Estimates, from a fitted model

For each compound: ML-estimated fundamental gap [eV]; ML-estimated volume modulus [GPa]
AgBr₂IRb₂: 3.35 15.7
K₆InTe₄Br₀.₄Cl₀.₆: 2.43 16.7
Li₂O₆SeTi: 3.62 87
EuMgAuO4: 2.04 131
YBr₂.₀₃Cl₀.₉₇: 5.38 16.1
In₀.₀₁Al₄.₉₉C₃N: 2.21 179
CsInS3O8: 4.71 20.2
GeSSb: 1.46 25.8